## FN₂Na₂ [R3̄m]
ML-DFT (r2SCAN) results
predicted electronic band gap: 0.00 eV

## gallium phosphide–InGaAs (50% In) heterointerface, strained to InP (001)
ML-HSE06 + spin-orbit coupling results
remark: this method failed a lab check
CBO (In₀.₅Ga₀.₅As − GaP): -0.32 eV

## AlCCl₄CuO [P2/m]
ML-r2SCAN+rVV10 results
effective mass of holes: 20.2 m0

## Fe8NiIr4Pt [Cmmm]
ML-DFT (r2SCAN) results
predicted electronic band gap: 0.00 eV

## In0.9375Al0.0625As0.9375Sb0.0625/In0.375Al0.625Sb on GaSb(001)
ML-HSE06 + spin-orbit coupling results
remark: this method failed a lab check
CBO (In₀.₃₇₅Al₀.₆₂₅Sb − In₀.₉₃₇₅Al₀.₀₆₂₅As₀.₉₃₇₅Sb₀.₀₆₂₅): 1.32 eV

## scandium sesquisulfide (Sc₂S₃) [Fddd], F atom occupying a S lattice site (F_{S})
ML-hybrid DFT (HSE06) results
remark: further charges may be stable
charge-state transition level (0/+1) referenced to the VBM: 2.00 eV

## La2PtAgMg [P21/m]
ML-DFT (r2SCAN) results
Drude plasma energy ħΩ_p: 2.74 eV

## AsCl₁₁MgSe [C2/m]
ML-hybrid DFT (HSE06) results
predicted electronic band gap: 3.17 eV

## Cs₅Rb₁₉Te₁₂ (cesium rubidium telluride) [P6̄2m]
ML-DFT (PBEsol) results
formation energy per atom: -0.97 eV atom⁻¹

## lead(001) in contact with yttrium disilicate (110) (thortveitite type)
ML-r2SCAN+rVV10 with HSE06 band edges results
barrier height ΦBn: 2.58 eV

## lanthanum dihydride (111) (Fm3̄m) on a KErS₂(0001) (R3̄m) substrate
ML-r2SCAN+rVV10 results
remark: this method failed a lab check
ideal work of separation: 0.23 J m-2

## K₂IrH₇ (potassium iridium hydride) [C2/c]
ML-DFT (r2SCAN) results
conduction-band effective mass: 1.10 m0

## a-SiO₂/(P,Zr)Ox/a-HfO₂ (interlayer with P:Zr = 50:50 and 10.9×10¹⁴ cations cm⁻²)
ML-DFT (r2SCAN) results
remark: a learned potential made the glass; this method failed a lab check; the HfO2 is largely crystalline
threshold-voltage change (ΔVTH): -0.293 V

## PtCuGa₂ intermetallic [P1̄]
ML-DFT (r2SCAN) results
G: 47.1 GPa

## NbRh intermetallic [P4/mmm], (101) face
ML-DFT (r2SCAN) results
E_vac − EF: 4.40 eV

## Cl₁₂NNbP₂ [C2/c]
ML-r2SCAN+rVV10 results
bulk modulus: 12.0 GPa

## As₁₁Ge₂₄Se₆₅ glass
ML-r2SCAN+rVV10 results
remark: a learned potential made the glass
density ρ: 4.18 g/cm^3

## Sc6Ni6P17 [I-43m]
ML-DFT (r2SCAN) results
Drude plasma energy ħΩ_p: 1.77 eV

## amorphous Nb0.8Ti0.2O2.4 on SiGe
ML-r2SCAN with hybrid band edges results
remark: a learned potential made the glass; this method failed a lab check
conduction band offset (Nb₀.₈Ti₀.₂O₂.₄ relative to SiGe): 0.44 eV

## Sc3Si5 on AlN(10-10)
ML-DFT (r2SCAN) results
interface energy E_int: 1.39 J m-2

## NaLiSn₂N₂ (sodium lithium tin nitride) [Pmn2₁], (110) face
ML-r2SCAN+rVV10 results
ionization potential (IP): 3.69 eV

## sodium(110) in contact with TiO2-terminated barium titanate (001) (cubic perovskite type)
ML-r2SCAN+rVV10 with HSE06 band edges results
barrier height ΦBn: -0.29 eV

## BaGeN₂ [I4̄2d], Ba and Ge on each other's sites, charge: 0
ML-DFT (r2SCAN) results
ΔE for site exchange of a nearby atom pair: 7.11 eV

## zirconia(111) (Fm3̄m) on cadmium oxide (100) (Fm3̄m)
ML-r2SCAN+rVV10 with HSE06 band edges results
VBO (ZrO₂ − CdO): -0.57 eV

## Ca₃Co₃Bi₃O₁₃ (calcium cobalt bismuth oxide) [R3], (101̄1) face, from the bulk band edges
ML-hybrid DFT (HSE06) results
ionization potential (IP): 5.35 eV

## Si₀.₈₁Sc₀.₁₉OxNy glass (N/(N+O) = 0.4)
ML-DFT (r2SCAN) results
remark: a learned potential made the glass
formation energy: -2.22 eV atom⁻¹

## C₇H₈Cl₂O₄ [C2], neutral O vacancy (V_{O}), O-rich
ML-DFT (r2SCAN) results
formation enthalpy: 2.26 eV

## MgMo2O4 [Fd-3m], (100) surface
ML-r2SCAN+U+rVV10 results
ionization potential (IP): 4.42 eV

## BaCuS₂SeY [Cmcm]
ML-DFT (r2SCAN) results
predicted electronic band gap: 1.37 eV

## a-Al₂O₃–HfO₂–ZrO₂–SrO (39.9 mol% Al₂O₃, 46.2 mol% HfO₂, 8.4 mol% ZrO₂, 5.6 mol% SrO)
ML-r2SCAN+rVV10 results
remark: a learned potential made the glass
formation energy: -3.44 eV atom⁻¹

## Zr₀.₅₁Te₀.₄₉O₂ glass
ML-r2SCAN with HSE06's shift results
remark: a learned potential made the glass; this method failed a lab check
predicted optical gap E_opt from Tauc extrapolation: 3.90 eV

## Rb2BiNpO6 [Fm-3m]
ML-DFT (r2SCAN) results
remark: without LO-TO splitting
top zone-centre optical mode: 702 cm-1